| formula | symmetry | method | remark | maximum zone-center phonon frequency (no LO-TO splitting) [cm^-1] |
|---|---|---|---|---|
| Li2 O5 Si2 | Aem2, orthorhombic | ML-r2SCAN+rVV10 | without LO-TO splitting | 1129 |